However they are worded, all statements below give machine-learned estimates of the named method's results, not calculations or measurements. Some random noise has been added.

The entry for the Cu(001)/rutile-type MgF2(110) interface after the addition of hydrogen at a dose of 5.1e14 cm^-2 (remark: this method failed a lab check: a work of adhesion's change between two substrates) records the ML-r²SCAN+rVV10 work of separation as 0.66 J/m².
The ML-r²SCAN prediction for the work of separation of an overlayer of Ag(111) on Mo-terminated A15-type Mo3Si(001) with 4.2e14 atoms/cm² of carbon at the buried interface (remark: not checked against measurements) is 1.49 J/m².
Note that the ML-r²SCAN+rVV10 film-substrate work of separation (including relaxation, with the impurity remaining on the surface where it is more stable) for the interface between Sn(100) and Al-terminated 211 MAX-type V2AlC(0001) containing an amount of sulfur equivalent to 0.58 ML (remark: this method has passed no lab check, and failed one on pairs that react) is 0.5 J/m².
Note on NiAl(110) on Al-terminated 211 MAX-type Ti2AlC(0001) with carbon at an areal density of 9.0 nm^-2 between them (remark: not checked against measurements): impurity-modified work of separation with ML-r²SCAN is 1.9 J/m².
Estimated interfacial work of separation for the Pd(111)/rutile-type OsO2(110) boundary decorated with 6.6 fluorine atoms per square nanometre (remark: this method has passed no lab check, and failed one on pairs that react) (ML-r²SCAN+rVV10): 1.3 J/m².
For an overlayer of Co(0001) on HfO2(111) (baddeleyite type) with fluorine at a coverage of 3/4 ML at the buried interface (remark: not checked against measurements), we find the ML-r²SCAN relaxed separation work (lower of the values for leaving the impurity on the film or on the substrate) to be about 0.4 J/m².
The relaxed separation work for the Sn(100)-on-tugarinovite-type MoO2(100) interface carrying chlorine at an areal density of 8.2 nm^-2 (remark: not checked against measurements), according to ML-r²SCAN, is 0.8 J/m².
For the RuAl(110)/fluorite-type CaF2(110) junction incorporating 3.6e14 atoms/cm² of sulfur (remark: this method failed a lab check: a work of adhesion's change between two substrates), the ML-r²SCAN+rVV10 film-substrate work of separation (including relaxation, with the impurity remaining on the surface where it is more stable) is 0.4 J/m².
